Provenance: each value below was estimated by a machine-learned model emulating the named method, and none was calculated or measured. Some random noise has been added.

Entry for a single Ti interstitial paired with Ti at an interstitial site at nearest-neighbour distance in bixbyite Sc2O3 (remark: all defects neutral): ML-estimated HSE06 binding energy = about 0.7 eV.
Q: What is the ML-estimated HSE06 complex binding energy (sum of the two neutral formation energies minus that of the neutral pair) for H at a site normally held by Se in the first coordination shell of the Ta adatom in monolayer WSe2? A: 1.7 eV.
Turning to Sn on the La sublattice and Au on the Al sublattice in adjacent positions in the LaAlO3 lattice (remark: all defects neutral), the ML-estimated HSE06 pair binding energy amounts to 3.6 eV.
What does ML-estimated HSE06 give for the defect-pair binding energy of the nearest-neighbour pair of a single Pd interstitial and interstitial Au in bixbyite Y2O3 (remark: all defects neutral)? 3.3 eV.
Estimated binding energy (separated minus paired, all defects neutral) for bulk 2H-MoS2 containing C at a site normally held by S and one Bi atom in place of a host S atom as nearest neighbours (ML-estimated HSE06): 0.4 eV.
Estimated pairing energy (isolated neutral defects minus neutral pair, positive if bound) for F substituting for O and the As_O substitutional defect side by side in MgO (Fm-3m) (ML-estimated HSE06): about 4.6 eV.
Going by ML-estimated HSE06, the complex binding energy (sum of the two neutral formation energies minus that of the neutral pair) for a pair of adjacent defects in monolayer MoS2 comprising a single P atom replacing S and one P atom in place of a host Mo atom should be 1.24 eV.
We report the ML-estimated HSE06 pairing energy (isolated neutral defects minus neutral pair, positive if bound) for Co on the Zn sublattice directly beside substitutional Fe on the Zn site in ZnTe (F-43m) as 1.0 eV.
In this work, the defect binding energy (pair and separate parts all uncharged, positive means bound) for one Ag atom in an interstitial position captured by a single Ge vacancy in GeO2 (P3121) at the ML-estimated HSE06 level is about 6.2 eV.
The ML-estimated HSE06 data give the defect binding energy (pair and separate parts all uncharged, positive means bound) for a complex of the Sb_Si substitutional defect and an extra Sc atom between lattice sites at nearest-neighbour separation in SiC (F-43m) as 0.4 eV.
For reference, the ML-estimated HSE06 neutral complex binding energy for the Zr_N substitutional defect in the first coordination shell of Mn at an interstitial site in Si2N2O (Cmc21) is 5.4 eV.
Going by ML-estimated HSE06, the association energy (energy released on pairing, with all species neutral) for Br substituting for O immediately neighbouring vanadium substituting for Al in rhombohedral LaAlO3 should be 0.1 eV.
As for a pair of adjacent defects in 3C-SiC comprising the Re-on-Si substitution and an interstitial Sc atom (remark: all defects neutral), the defect-pair binding energy with ML-estimated HSE06 comes out at 2.5 eV.
ML-estimated HSE06 | a single Pt atom replacing In and the Ta-on-In substitution in adjacent positions in the crystalline InGaZnO4, with Ga and Zn ordered in rows lattice | complex binding energy (sum of the two neutral formation energies minus that of the neutral pair) | -0.38 eV
Property: defect-pair binding energy (all species neutral, positive for attraction); system: the 1NN complex of P at a site normally held by Zr with Mg occupying one Zr site in Hf0.5Zr0.5O2 in hafnia's polar orthorhombic form, with Hf and Zr in alternate (001) planes; ML-estimated HSE06 value: about 5.46 eV.
What does ML-estimated HSE06 give for the binding energy (neutral pair relative to its separate neutral parts, positive if bound) of zinc-blende InP containing the Cr_i defect and one Zn atom in place of a host In atom as nearest neighbours? 1.84 eV.
ML-estimated HSE06 defect binding energy (pair and separate parts all uncharged, positive means bound) for an extra B atom between lattice sites and Fe at an interstitial site on neighbouring sites in zinc-blende GaSb: 2.9 eV.
Turning to the 1NN complex of Re occupying one Mg site with Br occupying one O site in rock-salt MgO, the ML-estimated HSE06 complex binding energy (sum of the two neutral formation energies minus that of the neutral pair) amounts to 1.6 eV.
